Cs3VCl6·4H2O (#71) by ML-r2SCAN+U (remark: without LO-TO splitting) => top optical phonon 3590 cm-1
Sn2Mn2OSe2Cl2 (I4/mmm) by ML-r2SCAN meta-GGA => hole mass 0.7 m_e
CH3NH3Na2InSi(BF4)2F6 (#1) by ML-r2SCAN meta-GGA => shear modulus 8 GPa
TaPt on amorphous Al2O3 by ML-r2SCAN meta-GGA (remark: a learned potential made the glass; this method failed a lab check) => effective work function 4.4 eV